Values estimated by a neural network (not first-principles results).

compound  space group  method  ε<sub>elec</sub> from r2SCAN
molybdic oxide  Amm2  ML-r2SCAN  4.97